Output of a DFT surrogate for known or invented materials (not calculations).

ML-r²SCAN+rVV10 run on Al2SbSe4 (P4/nnc, tetragonal), at 300 K finished: frequency at 50% cumulative lattice thermal conductivity = 32 1/cm
ML-r²SCAN+rVV10 run on GdCsSe2 (R-3m, rhombohedral), at 300 K finished: thermal diffusivity due to phonons = 2.4 mm²/s